Estimates, from a fitted model

# ML-estimated energy gap [electron-volts]; ML-estimated heat conductivity [W/(m K)]; ML-estimated formation enthalpy [eV atom⁻¹]; ML-estimated bulk modulus B [GPa]
Br3Ni (space group R-3): 1.21, 1.64, -0.55, 22.1
ClFeO4SbY: 2.02, 2.51, -2.28, 70
Na2O6SeSi: 4.84, 2.93, -1.97, 68
Cs2MgSe8Si3: 2.90, 0.65, -1.02, 18.3
Na3V2BiO8: 2.76, 1.40, -2.18, 55
GaAg5Se4: 1.02, 0.291, -0.27, 48.6
Sr3Ti2Cl2.4F1.6O5: 3.36, 1.82, -3.34, 69
Al0.03Ga0.97As: 1.46, 18.9, -0.42, 74